Estimates for ideal, clean interfaces

* cubic ScPd<sub>3</sub>(110) on monoclinic Ga<sub>2</sub>Se<sub>3</sub>(010): estimated r²SCAN+rVV10 (remark: this method failed a lab check: work of separation) work of separation 2 J/m^2
* orthorhombic MgSiN<sub>2</sub>(010) on orthorhombic SrCaGe(001): estimated r²SCAN+rVV10 work of separation 1 J/m^2